Zr8GeSi7 in P-1, (1-11)-oriented surface / ML-DFT (r2SCAN) / vacuum work function 4.0 eV
LiNO3·3H2O in Cmcm / ML-r2SCAN+rVV10 / predicted band gap 4.0 eV